Machine-learning estimates, not calculations

crystal; system; functional; remark; thermodynamic charge transition level (+2/+1) from the valence band [eV]
β-Ga2O3; C_O-Co_i pair; surrogate HSE06; shallow levels aren't counted; 2.48